Task: estimate the ML-r²SCAN+U and HSE06 result for AlNb₂TaO₆ (R3).
Answer: largest thickness-shear coupling k² 1.9 %

Task: estimate the ML-DFT-r2SCAN result for SrPd(NbO3)4 (P1).
Answer: largest thickness-shear coupling k² 13.0 %

Task: estimate the ML-DFT-r2SCAN result for Li2HgPdS4 (Pmn21).
Answer: largest thickness-shear coupling k² 3.9 %

Task: estimate the ML-DFT-r2SCAN result for Na3CrO4F (P-43m).
Answer: largest thickness-shear coupling k² 13.8 %

Task: estimate the ML-DFT-r2SCAN result for Zn₂Ag₃SbO₆ (P3₁12).
Answer: largest thickness-shear coupling k² 0.1 %

Task: estimate the ML-DFT-r2SCAN result for ordered CdSn₀.₅Si₀.₅P₂ (I-4).
Answer: largest thickness-shear coupling k² 0.4 %

Task: estimate the ML-DFT-r2SCAN result for HfTi2Ni4Sb4 (I-42m).
Answer: largest thickness-shear coupling k² 0.4 %

Task: estimate the ML-r²SCAN+rVV10 and r²SCAN result for CaSe₃ (P-42₁m).
Answer: largest thickness-shear coupling k² 3.3 %

Q: What does ML-DFT-r2SCAN give for TlNaP₂S₆ (Fdd2)?
A: The largest thickness-shear coupling k² is 2.6 %.

Q: What does ML-DFT-r2SCAN give for Pb3TiO5 (P21)?
A: The largest thickness-shear coupling k² is 1.5 %.

Task: estimate the ML-r²SCAN+rVV10 and r²SCAN result for Ag2In2O3S (C2).
Answer: largest thickness-shear coupling k² 11.0 %

Task: estimate the ML-DFT-r2SCAN result for LaBaH₅ (Pna2₁).
Answer: largest thickness-shear coupling k² 3.7 %

Task: estimate the ML-DFT-r2SCAN result for NaMgBe₂B₂O₆F (Cc).
Answer: largest thickness-shear coupling k² 1.7 %

Task: estimate the ML-DFT-r2SCAN result for AlCoMnTa (F-43m).
Answer: largest thickness-shear coupling k² 0.6 %

Q: What does ML-DFT-r2SCAN give for HgGa₄As₂P₄ (P-4m2)?
A: The largest thickness-shear coupling k² is 0.5 %.

Q: What does ML-r²SCAN+rVV10 and r²SCAN give for BiCd₂Ba₂AsO (Pmm2)?
A: The largest thickness-shear coupling k² is 1.0 %.

Task: estimate the ML-DFT-r2SCAN result for PdZn₂S₄ (P1).
Answer: largest thickness-shear coupling k² 2.1 %

Task: estimate the ML-r²SCAN+rVV10 and r²SCAN result for MgCd2CaTe4 (I-4).
Answer: largest thickness-shear coupling k² 4.6 %

Q: What does ML-DFT-r2SCAN give for potassium strontium fluorocarbonate (KSr(CO₃)F) (P-6m2)?
A: The largest thickness-shear coupling k² is 3.7 %.

Task: estimate the ML-DFT-r2SCAN result for BaPd(IO3)4 (P1).
Answer: largest thickness-shear coupling k² 23.9 %

Task: estimate the ML-DFT-r2SCAN result for Zn₂PuO₇W (P2₁).
Answer: largest thickness-shear coupling k² 4.5 %

Task: estimate the ML-DFT-r2SCAN result for Zn₃Se₂S (Cc).
Answer: largest thickness-shear coupling k² 0.1 %

Q: What does ML-r²SCAN+rVV10 and r²SCAN give for InAgSiS₄ (I-4)?
A: The largest thickness-shear coupling k² is 4.9 %.

Task: estimate the ML-DFT-r2SCAN result for thallium(I) orthovanadate (Tl₃VO₄) (Imm2).
Answer: largest thickness-shear coupling k² 7.1 %